Estimated by a model fitted to DFT

{"compound": "Fm-3m Au(100) on I4/m Ba2CaWO6(110)", "method": "surrogate r2SCAN+rVV10", "remark": "this method failed a lab check: work of separation", "work of interfacial separation [J/m²]": 1.03}
{"compound": "La2BiO2(103) on NdSe2(10-2)", "method": "surrogate r2SCAN+rVV10", "remark": "this method failed a lab check: work of separation", "work of interfacial separation [J/m²]": 1.29}